A fitted model's guesses for known or invented materials:

Hf9W4Se [No. 194], (11-20) facet | ML-RPBE | RPBE-calculated hydrogen adsorption energy ΔE_H* -0.92 eV
CaTa4O11 [P6322], (11-22) surface | ML-RPBE | RPBE-calculated adsorption energy E_ads for OOH 4.01 eV
PdAuZn4 [C2/m], (20-1) surface | ML-RPBE | RPBE-calculated adsorption energy E_ads for CO -0.25 eV
Ca3RhSb2 [No. 62], (210) facet | ML-RPBE | RPBE-calculated adsorption energy E_ads for OH -1.31 eV
Ti5GaW2C5 [No. 8], (10-1) facet | ML-RPBE | RPBE-calculated hydrogen adsorption energy ΔE_H* -0.59 eV
Ti2Bi3Sb [Fmm2], (001) surface | ML-RPBE | RPBE-calculated hydrogen adsorption energy ΔE_H* -0.24 eV
Ga2Si2O7 [No. 12], (110) facet | an ML model of the study of adsorption in HSE06+D4 (starting from r2SCAN's structures) | HSE06+D4 adsorption energy of hydrogen 0.93 eV
GeO(SeO4) [C2/c], (110) surface | ML-RPBE | RPBE-calculated oxygen adsorption energy ΔE_O* 3.57 eV
GeO2 [Pbca], (210) surface | ML-r²SCAN | energy of adsorption of NH3 (r²SCAN meta-GGA) -1.60 eV
Ag5BiSe6 [No. 12], (13-1) facet | ML-r²SCAN | energy of adsorption of CO (r²SCAN meta-GGA) -0.34 eV
Eu2MgTaO6 [No. 14], (011) facet | ML-r²SCAN | energy of adsorption of H2O (r²SCAN meta-GGA) -1.23 eV
Sc4ZnGaAl2 [No. 166], (11-20) facet | ML-RPBE | RPBE-calculated adsorption energy E_ads for CH3 0.11 eV
Ba6Zr2Al5Ga5Pd6 [P3m1], (0001) surface | an ML model of the study of adsorption in HSE06+D4 (starting from r2SCAN's structures) | HSE06+D4 adsorption energy of sulfur -2.45 eV
ZrSr [No. 63], (001) facet | ML-r²SCAN | ΔE_O* (r2SCAN) -3.26 eV
Ta2V2AuC3 [No. 194], (10-10) facet | ML-RPBE | RPBE-calculated oxygen adsorption energy ΔE_O* -1.46 eV
La8Zn2In [No. 12], (010) facet | ML-r²SCAN | ΔE_H* (r2SCAN) -0.96 eV
LiCu3Ru2Se6 [No. 12], (11-2) facet | an ML model of the study of adsorption in HSE06+D4 (starting from r2SCAN's structures) | HSE06+D4 adsorption energy of oxygen 1.29 eV
ordered Ti1.5Zr0.5C [No. 194], (10-10) facet | an ML model of the study of adsorption in HSE06 (starting from r2SCAN's structures) | hybrid-DFT (HSE06) adsorption energy for *N -2.90 eV
ZnNiSe2 [No. 156], (0001) facet | ML-BEEF-vdW, on RPBE's structures | ΔE_ads of O* (DFT, BEEF-vdW) 1.88 eV
BeSiAs2 [No. 122], (110) facet | an ML model of the study of adsorption in HSE06+D4 (starting from r2SCAN's structures) | HSE06+D4 adsorption energy of oxygen -0.04 eV
TiSi2 [No. 141], (001) facet | ML-BEEF-vdW, on RPBE's structures | ΔE_CO* (BEEF-vdW) -1.11 eV
Hf8OsAg8Sn10 [I-4m2], (100) surface | ML-RPBE | RPBE-calculated hydrogen adsorption energy ΔE_H* -0.48 eV
CaMgFe4 [F-43m], (111) surface | ML-RPBE | RPBE-calculated adsorption energy E_ads for OH -1.46 eV
LaMg6Si2 [No. 123], (112) facet | ML-RPBE | RPBE-calculated hydrogen adsorption energy ΔE_H* -0.29 eV
Sc6Al13Zn4Cu3 [No. 146], (2-1-13) facet | an ML model of the study of adsorption in HSE06 (starting from r2SCAN's structures) | hybrid-DFT (HSE06) adsorption energy for *S -2.74 eV
Pt2Ga [P-62m], (11-21) surface | ML-RPBE | RPBE-calculated carbon adsorption energy ΔE_C* 2.44 eV
Y2ZrC3 [No. 139], (001) facet | ML-RPBE | RPBE-calculated nitrogen adsorption energy ΔE_N* -1.24 eV
MnV2O4 [No. 141], (105) facet | ML-BEEF-vdW, on RPBE's structures | ΔE_CO* (BEEF-vdW) -0.90 eV
ReSn3 [No. 187], (10-10) facet | ML-RPBE | RPBE-calculated oxygen adsorption energy ΔE_O* 0.19 eV
YRh2Ge2 [I4/mmm], (116) surface | ML-RPBE | RPBE-calculated adsorption energy E_ads for CO -1.44 eV
HgZn3Te4 [P-43m], (110) surface | an ML model of the study of adsorption in HSE06+D4 (starting from r2SCAN+rVV10's structures) | HSE06+D4 adsorption energy of sulfur 0.37 eV
Ca3Pt7Si4 [No. 12], (112) facet | ML-RPBE | RPBE-calculated sulfur adsorption energy ΔE_S* -1.40 eV